# Output of a DFT surrogate (not calculations)

With ML-r2SCAN with HSE06 band edges, we obtain for a lithium-for-zinc substitution (Li(Zn)) in Ba₂ZnSi₂O₇ (C2/c) (in the growth that favours it most) (remark: further charges may be stable) a formation energy with Fermi level in mid gap of 0.00 eV. Calculations on interstitial H in Ag2Al2TeS3 (C2) with an ML model of the study of a defect (r2SCAN, against HSE06's band edges) (remark: further charges may be stable) yield a defect's formation energy in mid-gap, under the growth that favours it of 1.57 eV. With ML-r2SCAN with HSE06 band edges, we obtain for Be on Al's site in TlAl3(BO3)4 (R32) (in the growth that favours it most) (remark: further charges may be stable) a formation energy with Fermi level in mid gap of 1.85 eV. Calculations on a sulfur vacancy (V(S)) in Sr₂Ba₂O₂SeS (P-1) (in the growth that favours it most) with ML-r2SCAN with HSE06 band edges (remark: further charges may be stable) yield a formation energy with Fermi level in mid gap of -0.66 eV. Calculations on Sn on Al's site in AlSn7O16 (Immm) (in the growth that favours it most) with ML-r2SCAN with HSE06 band edges (remark: further charges may be stable) yield a formation energy with Fermi level in mid gap of -0.84 eV. With ML-r2SCAN with HSE06 band edges, we obtain for a lithium-for-strontium substitution (Li(Sr)) in SrVO₂(SeO₃)F (Pbca) (in the growth that favours it most) (remark: further charges may be stable) a formation energy with Fermi level in mid gap of 1.32 eV. Calculations on an antimony-for-selenium substitution (Sb(Se)) in GaSe (gallium(II) selenide) (P2₁/c) (in the growth that favours it most) with ML-r2SCAN+rVV10 with HSE06 band edges (remark: further charges may be stable) yield a formation energy with Fermi level in mid gap of 0.68 eV. Calculations on an oxygen self-interstitial (Oᵢ) in CaHf(PO₄)₂ (C2/m) (in the growth that favours it most) with ML-r2SCAN with HSE06 band edges (remark: further charges may be stable) yield a formation energy with Fermi level in mid gap of 2.82 eV. Calculations on F on S's site in MoS2 (P63/mmc) with an ML model of the study of a defect (r2SCAN+rVV10, against HSE06's band edges) (remark: further charges may be stable) yield a defect's formation energy in mid-gap, under the growth that favours it of 1.38 eV. With ML-r2SCAN with HSE06 band edges, we obtain for In on Zr's site in CaZrV2O8 (I-4m2) (in the growth that favours it most) (remark: further charges may be stable) a formation energy with Fermi level in mid gap of 1.57 eV. Calculations on a hydrogen interstitial defect (Hᵢ) in InGeO₃ (P-31m) (in the growth that favours it most) with ML-r2SCAN with HSE06 band edges (remark: further charges may be stable) yield a formation energy with Fermi level in mid gap of 0.28 eV. Calculations on a bromine interstitial defect (Brᵢ) in Sr₉Sn₃O₂ (P-3m1) with an ML model of the study of a defect (r2SCAN, against HSE06's band edges) (remark: further charges may be stable) yield a defect's formation energy in mid-gap, under the growth that favours it of 1.22 eV. With ML-r2SCAN with HSE06 band edges, we obtain for a germanium-for-nitrogen substitution (Ge(N)) in AcGaN₂ (P3₁21) (in the growth that favours it most) (remark: further charges may be stable) a formation energy with Fermi level in mid gap of 3.85 eV. Calculations on Al on Sn's site in SnS (Pnma) (in the growth that favours it most) with ML-r2SCAN+rVV10 with HSE06 band edges (remark: further charges may be stable) yield a formation energy with Fermi level in mid gap of 1.54 eV. With ML-r2SCAN with HSE06 band edges, we obtain for a carbon-for-nitrogen substitution (C(N)) in ordered Ga₀.₂₅Al₀.₇₅N (Pmn2₁) (in the growth that favours it most) (remark: further charges may be stable) a formation energy with Fermi level in mid gap of 2.74 eV. With ML-r2SCAN with HSE06 band edges, we obtain for a silicon-for-boron substitution (Si(B)) in BaHf(BO₃)₂ (R-3c) (in the growth that favours it most) (remark: further charges may be stable) a formation energy with Fermi level in mid gap of 1.60 eV. Calculations on Mn on Fe's site in KNa3Fe4S8 (R-3m) (in the growth that favours it most) with ML-r2SCAN+rVV10 with HSE06 band edges (remark: further charges may be stable) yield a formation energy with Fermi level in mid gap of 0.26 eV. Calculations on a lanthanum-for-strontium substitution (La(Sr)) in SrCaZnP₂ (Cmc2₁) (in the growth that favours it most) with ML-r2SCAN with HSE06 band edges (remark: further charges may be stable) yield a formation energy with Fermi level in mid gap of 0.15 eV. With ML-r2SCAN+rVV10 with HSE06 band edges, we obtain for a lanthanum-for-thorium substitution (La(Th)) in Th₃Zr₂I₅N₅ (P-1) (in the growth that favours it most) (remark: further charges may be stable) a formation energy with Fermi level in mid gap of 0.52 eV. With ML-r2SCAN with HSE06 band edges, we obtain for a bromine-for-magnesium substitution (Br(Mg)) in Ba₃MgNb₂O₉ (barium magnesium niobate) (P-3m1) (in the growth that favours it most) (remark: further charges may be stable) a formation energy with Fermi level in mid gap of 3.65 eV. With an ML model of the study of a defect (r2SCAN+rVV10, against HSE06's band edges), we obtain for a hydrogen interstitial defect (Hᵢ) in GaS (gallium(II) sulfide) (P6₃/mmc) (remark: further charges may be stable) a defect's formation energy in mid-gap, under the growth that favours it of 1.92 eV. With ML-r2SCAN with HSE06 band edges, we obtain for Na on Cd's site in Si2CdNa2S5 (Cm) (in the growth that favours it most) (remark: further charges may be stable) a formation energy with Fermi level in mid gap of -0.15 eV. With ML-r2SCAN with HSE06 band edges, we obtain for a magnesium vacancy (V(Mg)) in MgAs₄ (P4₁2₁2) (in the growth that favours it most) (remark: further charges may be stable) a formation energy with Fermi level in mid gap of 1.47 eV. With an ML model of the study of a defect (r2SCAN, against HSE06's band edges), we obtain for interstitial Zr in Rb12GaAg6Bi2Sb3 (C2) (remark: further charges may be stable) a defect's formation energy in mid-gap, under the growth that favours it of 3.08 eV. Calculations on a boron interstitial defect (Bᵢ) in AgMg₂GaTe₄ (I-42m) with an ML model of the study of a defect (r2SCAN+rVV10, against HSE06's band edges, with one trapped carrier's self-interaction removed) (remark: further charges may be stable) yield a defect's formation energy in mid-gap, under the growth that favours it of 3.88 eV. Calculations on Li on Be's site in CuMg4Zn4Be6AlTe16 (I-4) with an ML model of the study of a defect (r2SCAN, against HSE06's band edges, with one trapped carrier's self-interaction removed) (remark: further charges may be stable) yield a defect's formation energy in mid-gap, under the growth that favours it of -0.25 eV. With an ML model of the study of a defect (r2SCAN, against HSE06's band edges, with one trapped carrier's self-interaction removed), we obtain for a fluorine interstitial defect (Fᵢ) in BeGaAlO₄ (R-3) (remark: further charges may be stable) a defect's formation energy in mid-gap, under the growth that favours it of 1.69 eV. Calculations on a copper interstitial defect (Cuᵢ) in Ga₂SiN₃ (Cm) (in the growth that favours it most) with ML-r2SCAN with HSE06 band edges (remark: further charges may be stable) yield a formation energy with Fermi level in mid gap of 3.54 eV. With an ML model of the study of a defect (r2SCAN, against HSE06's band edges), we obtain for a lead-for-lanthanum substitution (Pb(La)) in LaBiO₃ (R3c) (remark: further charges may be stable) a defect's formation energy in mid-gap, under the growth that favours it of -0.05 eV. Calculations on a selenium-for-sulfur substitution (Se(S)) in arsenopyrite (iron sulfarsenide) (in the growth that favours it most) with ML-r2SCAN with HSE06 band edges (remark: further charges may be stable) yield a formation energy with Fermi level in mid gap of 0.29 eV. With ML-r2SCAN with HSE06 band edges, we obtain for As on O's site in Lu6Ge4O17 (P2/c) (in the growth that favours it most) (remark: further charges may be stable) a formation energy with Fermi level in mid gap of 3.48 eV. With ML-r2SCAN with HSE06 band edges, we obtain for a gold interstitial defect (Auᵢ) in AgCd₂AlS₄ (I-42m) (in the growth that favours it most) (remark: further charges may be stable) a formation energy with Fermi level in mid gap of 1.33 eV.